Machine-learning estimates, not calculations

compound; method; remark; ideal work of separation [J/m²]
cubic HoTl(100) on top of fcc Rh(111); ML-estimated r²SCAN+rVV10; -; 4.5
P-6m2 MoP(10-10) on F-43m GaN(100); ML-estimated r²SCAN+rVV10; this method failed a lab check: work of separation; 3.4
tetragonal HgI₂(001) on top of 4H SiC(0001)A; ML-estimated r²SCAN+rVV10; -; 1.1
hexagonal ZnO(11-20) on top of cubic ZnSe(110); ML-estimated r²SCAN+rVV10; -; 0.8
cubic Gd₂O₃(110) on top of cubic CeO₂(110); ML-estimated r²SCAN+rVV10; -; 2.4
cubic YPt₃(100) on top of cubic TmMg(110); ML-estimated r²SCAN+rVV10; -; 4.4
Sc(0001) on CaO(001); ML-estimated r²SCAN+rVV10; this method failed a lab check: a work of adhesion's change between two substrates; 1.1
P6322 Ni3N(0001) on Fddd TiSi2(001); ML-estimated r²SCAN+rVV10; -; 4.9
hexagonal Cr₂AlC(10-10) on top of fcc Au(110); ML-estimated r²SCAN+rVV10; -; 2.2
P63/mmc Mg(0001) on F-43m ZnSe(111)B; ML-estimated r²SCAN+rVV10; this method failed a lab check: work of separation; 1
cubic NbC(100) on top of cubic LuRh₂(111); ML-estimated r²SCAN+rVV10; -; 3.1
cubic GeTe(110) on top of cubic Rb₂PtCl₆(110); ML-estimated r²SCAN+rVV10; -; 0.2
cubic ScAs(100) on top of orthorhombic YGe(001); ML-estimated r²SCAN+rVV10; -; 1.2
cubic Li₂S(111) on top of cubic Li₂Te(111); ML-estimated r²SCAN+rVV10; -; 0.4
Sr(001) on NiGe(210); ML-estimated r²SCAN+rVV10; this method has passed no lab check, and failed one on pairs that react; 2
CoAl(110) on SrHfO₃(001); ML-estimated r²SCAN+rVV10; this method failed a lab check: a work of adhesion's change between two substrates; 1.4
hexagonal Pt₂Si₃(0001) on top of hexagonal Hf₃Al₃C₅(0001); ML-estimated r²SCAN+rVV10; -; 3
rhombohedral LaAlO₃(11-20) on top of cubic ZnS(110); ML-estimated r²SCAN+rVV10; -; 1.3
hcp Er(10-10) on top of orthorhombic HfSi(001); ML-estimated r²SCAN+rVV10; -; 2.7
hexagonal MgB₂(10-11) on top of hexagonal YB₂(11-20); ML-estimated r²SCAN+rVV10; -; 2.5
tetragonal CoSn₂(101) on top of fcc Pb(100); ML-estimated r²SCAN+rVV10; -; 1
Hf(0001) on rutile-type SiO₂(100); ML-estimated r²SCAN+rVV10; this method failed a lab check: a work of adhesion's change between two substrates; 1.4
bcc Cs(110) on top of hexagonal Zn(0001); ML-estimated r²SCAN+rVV10; -; 0.6
P63/mmc Tm(0001) on P63/mmc Sr(0001); ML-estimated r²SCAN+rVV10; -; 1.5